Surrogate-model predictions

4H-SiC, F_i interstitial beside substitutional yttrium on the carbon sublattice by estimated HSE06 => binding energy (positive if they attract) (Y_C(+1) + F_i(+1) → Y_C–F_i(+2)) 2.25 eV